Estimates, from a fitted model

# ML-estimated static dielectric constant ε_s; ML-estimated thermal conductivity κ [W/(cm K)]; ML-estimated bulk modulus [GPa]; ML-estimated band gap [eV]; ML-estimated coefficient of linear thermal expansion [×10⁻⁶ K⁻¹]
Sn0.0148V0.21Ge0.7252O2: 11.3 0.0411 79 3.30 7.0
orthorhombic CsO7PrSb2 (No. 26): 15.9 0.0164 100 3.66 10.0
VCoMoO6: 11.2 0.0260 80 1.84 9.5
SrC2PbO6: 14.9 0.0099 64 4.62 22.4
trigonal Sr3CaNb2O9 (No. 164): 37.5 0.0219 120 3.85 10.1
Na2NiTiO4: 12.7 0.0389 110 2.64 12.7
cubic Cd0.97In0.03O (No. 225): 18.8 0.060 150 2.56 14.0
CsSmW3S8: 13.0 0.0211 50 0.94 12.5
Zr3RuO8: 24.7 0.0416 200 1.83 6.8
trigonal PrYS3 (No. 164): 19.0 0.0164 77 2.31 11.6
monoclinic ZnP2H4O8 (No. 14): 6.0 0.0156 40 6.60 16.8
Bi1.6Ir0.4Fe4O9: 19.0 0.0313 100 1.89 9.4
Co3Bi(PO3)2O2Br: 9.5 0.0196 75 3.03 10.7
Tl2CdF6: 11.3 0.0144 42 3.67 18.1
YbSiBiO5: 18.1 0.0278 120 3.67 7.4
Ba2Tb0.9Dy0.1NbCe0.018O6.036: 41.4 0.0233 140 3.74 7.7
La3Ca4RhO10: 20.4 0.0160 120 2.49 12.1
Nd1.9Sr0.1CaO4: 23.8 0.0176 120 4.99 11.9
MgSn(GeO3)3: 8.1 0.057 140 4.99 2.1
K2Li5B7O14: 6.3 0.0268 45 6.78 20.4
Na14HfAs6: 12.4 0.0135 27 1.01 30.1
Mn4EuB3O10: 11.9 0.0408 130 2.26 8.1
BeGeAs2: 11.9 0.371 78 1.44 6.2
La1.3Y0.7O3: 17.9 0.0387 130 5.24 9.7
KTe2F9: 9.2 0.0073 18 5.50 29.6
AgTa0.15Nb0.85O3 (Pbcm): 186 0.0120 140 2.82 9.2
Ruddlesden-Popper Sr3Mn2O7: 22.8 0.0281 140 1.37 12.1
Rb2CrFeMoO7: 8.7 0.0206 49 2.07 15.6
Na3DyV2O8: 9.7 0.0260 64 3.52 14.7
tetragonal BaICl0.5F0.5 (No. 129): 8.5 0.0094 32 5.54 28.2
Yb0.08In1.92As3H3O9: 8.1 0.0250 41 4.09 17.6
ZrBr4: 6.0 0.0093 11 3.69 29.2